# ML estimates for possibly hypothetical materials

ML-DFT-r2SCAN run on Zn₁₀Ni₂Sc [Cmcm, No. 63] finished: rms Fermi velocity = 4.5 ×10⁵ m/s
ML-DFT-r2SCAN run on Ti₄Ta₁₀YLa₄N₁₆ [R3, No. 146] finished: rms Fermi velocity = 3.1 ×10⁵ m/s
ML-DFT-r2SCAN run on In₉MgY₂ [P4/mmm, No. 123] finished: rms Fermi velocity = 8 ×10⁵ m/s
ML-r2SCAN+rVV10 run on VY₂Se₅ [Cm, No. 8] finished: rms Fermi velocity = 1.9 ×10⁵ m/s
ML-DFT-r2SCAN run on Sr8Mg3ScSn12Rh16 [Pnnm] finished: rms Fermi velocity = 3.7 ×10⁵ m/s
ML-DFT-r2SCAN run on Sc₂HfP₃ [Immm, No. 71] finished: rms Fermi velocity = 8 ×10⁵ m/s
ML-DFT-r2SCAN run on NiGa2 [I4/mmm] finished: rms Fermi velocity = 8 ×10⁵ m/s
ML-DFT-r2SCAN run on GaY₂ [Pnma, No. 62] finished: rms Fermi velocity = 2.6 ×10⁵ m/s
ML-DFT-r2SCAN run on In₅AuLa [P4/mmm, No. 123] finished: rms Fermi velocity = 8 ×10⁵ m/s
ML-DFT-r2SCAN run on Ta2Ni3Ge [Cmce] finished: rms Fermi velocity = 2.3 ×10⁵ m/s
ML-DFT-r2SCAN run on Ga₃Fe₄Zr [Pmmm, No. 47] finished: rms Fermi velocity = 3.8 ×10⁵ m/s
ML-DFT-r2SCAN run on Al₂Pt₉Nb [P4/mmm, No. 123] finished: rms Fermi velocity = 3.3 ×10⁵ m/s
ML-DFT-r2SCAN run on V₅SiPd₂ [I4/mcm, No. 140] finished: rms Fermi velocity = 1.7 ×10⁵ m/s
ML-DFT-r2SCAN run on ZnDyGe [Pnma, No. 62] finished: rms Fermi velocity = 4.7 ×10⁵ m/s
ML-DFT-r2SCAN run on Mg₄Ag₃Cu [I4/mmm, No. 139] finished: rms Fermi velocity = 13 ×10⁵ m/s
ML-DFT-r2SCAN run on CaGeZn2Si [I4mm] finished: rms Fermi velocity = 7.4 ×10⁵ m/s